Machine-learning estimates, not calculations

{"compound": "BAs", "space_group": "F-43m", "system": "+1 state of the Mo_B–V_B complex, zinc-blende", "method": "ML-predicted HSE06", "migration enthalpy [eV]": 3.95}
{"compound": "Cu2O", "space_group": "Pn-3m", "system": "vanadium migration by the interstitial mechanism, cuprite, charge +5", "method": "estimated HSE06 hybrid DFT", "migration barrier [eV]": 1.03}
{"compound": "ZnTe", "system": "Fe atom at an interstitial site, q = 0, zinc-blende", "method": "ML-estimated HSE06", "migration barrier [eV]": 0.41}
{"compound": "GaN", "space_group": "P63mc", "system": "Mn_i carrying total charge +3, wurtzite", "method": "ML-r2SCAN", "rate-limiting migration barrier [eV]": 1.38}
{"compound": "3C-SiC", "system": "S_C–V_C pair with charge +2", "method": "ML-estimated r2SCAN", "hopping barrier for long-range diffusion [eV]": 5.18}
{"compound": "InP", "space_group": "F-43m", "system": "+1 state of K_i, zinc-blende", "method": "estimated r2SCAN", "migration barrier [eV]": 1.16}
{"compound": "zinc-blende GaSb", "system": "Sn(i), q = 0", "method": "ML-estimated r2SCAN", "migration barrier [eV]": 0.8}
{"compound": "ZrN", "system": "Pt_Zr + V_Zr complex, rock-salt", "method": "estimated r2SCAN", "long-range migration barrier [eV]": 3.74}
{"compound": "Si3N4", "system": "C_int^+2, β-phase", "method": "estimated r2SCAN", "migration barrier [eV]": 1.01}
{"compound": "HfSiO4", "system": "mobile interstitial I in charge state -1, zircon-type", "method": "ML-r2SCAN", "kinetic barrier to long-range diffusion [eV]": 0.3}
{"compound": "Si2N2O", "system": "diffusing In interstitials, q = +3, orthorhombic", "method": "ML-estimated r2SCAN", "energy barrier for diffusion (excluding formation) [eV]": 0.98}
{"compound": "Y2O3", "system": "Ge_i(+2), bixbyite", "method": "estimated HSE06", "kinetic barrier to long-range diffusion [eV]": 1.58}
{"compound": "TiO2", "space_group": "I41/amd", "system": "0 state of the Ge interstitial, anatase", "method": "ML-r2SCAN", "migration barrier [eV]": 1.03}
{"compound": "β-Ga2O3", "system": "+1 state of Pt interstitial", "method": "estimated r2SCAN", "activation energy for migration [eV]": 0.61}
{"compound": "ZrO2", "space_group": "P42/nmc", "system": "0 state of S_i, tetragonal", "method": "estimated r2SCAN", "migration enthalpy [eV]": 0.92}
{"compound": "zinc-blende CdTe", "system": "Mn interstitial in the +1 charge state", "method": "ML-r2SCAN", "migration enthalpy [eV]": 0.37}
{"compound": "GaP", "system": "vacancy-assisted Nb on Ga sites (with V_Ga) in charge state -2, zinc-blende", "method": "ML-predicted HSE06", "migration barrier [eV]": 2.27}
{"compound": "SnO2", "system": "Te on the O site paired with a O vacancy in charge state +2, rutile", "method": "ML-predicted HSE06", "migration barrier [eV]": 2.77}
{"compound": "ZrSiO4", "space_group": "I41/amd", "system": "Pd migration by the interstitial mechanism, zircon-type, charge 0", "method": "estimated r2SCAN", "migration energy [eV]": 0.14}
{"compound": "Pt", "space_group": "Fm-3m", "system": "Y_Pt-V_Pt pair, fcc", "method": "surrogate r2SCAN", "activation energy for migration [eV]": 1.87}
{"compound": "La2O3", "space_group": "P-3m1", "system": "Co atom at an interstitial site carrying total charge +2, hexagonal", "method": "ML-r2SCAN", "migration energy [eV]": 0.92}
{"compound": "zinc-blende GaAs", "system": "-2 state of O on the As site paired with a As vacancy", "method": "ML-predicted HSE06", "energy barrier for diffusion (excluding formation) [eV]": 2.77}
{"compound": "fluorite CaF2", "system": "Sn atom at an interstitial site with charge +4", "method": "surrogate HSE06", "migration barrier [eV]": 2.75}
{"compound": "bulk 2H-WSe2", "system": "Hf in interstitial configuration carrying total charge +1", "method": "ML-estimated r2SCAN", "rate-limiting migration barrier [eV]": 1.75}